Machine-learning estimates, not calculations

estimated r2SCAN+rVV10 gives MoSi2(110) deposited on Zr5Si3(0001) a work per unit area to separate the interface into two free surfaces of 3.7 J/m^2.
estimated r2SCAN+rVV10 predicts that V2GaC(0001) deposited on GeAsSe(001) (remark: this method failed a lab check: work of separation) has a work per unit area to separate the interface into two free surfaces of 2.5 J/m^2.
estimated r2SCAN+rVV10 gives Ni2Ge(100) deposited on Pt(111) a work per unit area to separate the interface into two free surfaces of 3.6 J/m^2.
estimated r2SCAN+rVV10 predicts that F-43m TmNiSb(100) on Fm-3m NaCl(100) has a work per unit area to separate the interface into two free surfaces of 0.5 J/m^2.
estimated r2SCAN+rVV10 predicts that ZrN(100) deposited on TaP(103) has a work per unit area to separate the interface into two free surfaces of 2 J/m^2.
estimated r2SCAN+rVV10 gives FePt(100) deposited on NdMg2(100) a work per unit area to separate the interface into two free surfaces of 3.6 J/m^2.
estimated r2SCAN+rVV10 predicts that LaAsTe(001) deposited on In4Se3(100) has a work per unit area to separate the interface into two free surfaces of 1 J/m^2.
estimated r2SCAN+rVV10 predicts that TaP(001) deposited on SrY2O4(001) (remark: this method failed a lab check: work of separation) has a work per unit area to separate the interface into two free surfaces of 2.5 J/m^2.
estimated r2SCAN+rVV10 predicts that Fm-3m Ir(111) on P63/mmc PtSn(10-11) has a work per unit area to separate the interface into two free surfaces of 3.2 J/m^2.
estimated r2SCAN+rVV10 gives Fm-3m Cu(110) on R-3m Sb(0001) a work per unit area to separate the interface into two free surfaces of 1.4 J/m^2.
estimated r2SCAN+rVV10 gives Pd2Si(11-21) deposited on PbBr2(001) (remark: this method failed a lab check: work of separation) a work per unit area to separate the interface into two free surfaces of 0.6 J/m^2.
estimated r2SCAN+rVV10 predicts that Sc(0001)/LiF(001) (remark: this method failed a lab check: a work of adhesion's change between two substrates) has a reversible work per unit area to separate the interface into two free surfaces of 0.6 J/m^2.
estimated r2SCAN+rVV10 predicts that Bi2S3(100) deposited on CdGeAs2(100) has a work per unit area to separate the interface into two free surfaces of 0.5 J/m^2.
estimated r2SCAN+rVV10 predicts that ZnTe(110) deposited on BaMg2Bi2(0001) has a work per unit area to separate the interface into two free surfaces of 0.5 J/m^2.
estimated r2SCAN+rVV10 gives Hf(0001)/MgB2(10−11) (remark: this method has passed no lab check, and failed one on pairs that react) a reversible work per unit area to separate the interface into two free surfaces of 4.1 J/m^2.
estimated r2SCAN+rVV10 gives Sb(0001)/NbB(010) (remark: this method has passed no lab check, and failed one on pairs that react) a reversible work per unit area to separate the interface into two free surfaces of 2.1 J/m^2.